Throughout this document, values are a machine-learned model's estimates of what the named functional would produce, not calculations or measurements. Some random noise has been added.

For reference, the estimated DFT-r2SCAN segregation energy per dopant atom for the Zr_i defect at the buried interface of Hf3Ge2-covered Ge(110) (remark: an idealized interface) is -3.01 eV.
Q: What is the estimated r2SCAN+rVV10 work of separation (relaxed, with the impurity staying on whichever surface gives the lower energy) for Os(0001) in contact with wurtzite-structured BeO(11-20) across an interface containing 11.1 H atoms per square nanometre (remark: this method failed a lab check: a work of adhesion's change between two substrates)? A: 0.6 J/m².
For Ba on Si's site next to interstitial Cl in diamond cubic Si (Fd-3m), estimated DFT-HSE06 gives the binding energy of the complex (neutral defects, energy released on pairing) as 2.1 eV.
Method: estimated DFT-HSE06; property: pair binding energy for neutral defects (positive means attraction); structure: Ca on Mg's site next to Sr on Mg's site in MgO (Fm-3m); value: 0.9 eV.
Note on the Ti_Si–H_i center in silicon: pairing energy for neutral defects (> 0 is attractive) with estimated DFT-HSE06 is 1.2 eV.
In the estimated DFT-HSE06 description of the Al–Sb complex (Al_Ga–Sb_O) in monoclinic Ga₂O₃, the binding energy Eb (positive = bound) for neutral pair from neutral constituents is about -0.82 eV.
Evaluating the complex binding energy (energy released on pairing) for neutral pair from neutral constituents for the Al-Mn pair (Al_Si–Mn_i) in zinc-blende SiGe (F-43m, compositionally ordered alloy) with estimated DFT-HSE06 gives 1.7 eV.
We consider interstitial Nb trapped by the vacancy-centred B3V cluster in diamond cubic Si (Fd-3m) (remark: all defects neutral), for which the estimated DFT-HSE06 binding energy of the added interstitial is 4.3 eV.
Entry for the CuZn(110)/fluorite-structured CoSi2(111) interface after the addition of 0.12 ML of F (remark: this method has passed no lab check, and failed one on pairs that react): estimated r2SCAN+rVV10 work of separation after relaxation = 1.87 J/m².
In this work, the relaxed work of adhesion for ZrO2(-111) (baddeleyite type) covered first with 1.1e15 atoms/cm² of Cl and then with TiN(001) (remark: not checked against measurements) at the estimated DFT-r2SCAN level is about 0.3 J/m².
Our estimated DFT-HSE06 estimate of the total binding energy (neutral cluster relative to all its separate neutral parts, positive if bound) for a vacant site bordered by one B and one Si in substitutional positions in α-Ge is 0.1 eV.
With estimated DFT-HSE06, the binding energy (positive if they attract) (between neutral defects) for a P–N defect pair (P_Si–Nᵢ) in zinc-blende SiGe (modeled as an ordered alloy) is 1.12 eV.
The bulk-to-interface transfer energy (dopant energy at the best interface site minus that in the semiconductor) obtained with estimated DFT-r2SCAN for interstitial vanadium at the plane of contact between PdTe and Si(111) (remark: an idealized interface) is -1.6 eV.
Checked the estimated DFT-r2SCAN work of separation (relaxed, with the impurity staying on whichever surface gives the lower energy) for the Pd(111)-on-sinoite-structured Si2N2O(110) interface carrying 11.9 S atoms per square nanometre (remark: not checked against measurements) and got 0.8 J/m².
According to estimated DFT-HSE06, the binding energy E$_{b}$ (positive if bound) for neutral defects for a complex of a Zn interstitial and a vanadium interstitial in cassiterite (SnO$_{2}$) equals 0.07 eV.
We consider the complex formed by carbon replacing silicon and an interstitial tantalum atom in zinc-blende Si₀.₅Ge₀.₅ (atomically ordered alloy), for which the estimated DFT-HSE06 complex binding energy for neutral pair from neutral constituents (positive if bound) is 0.5 eV.
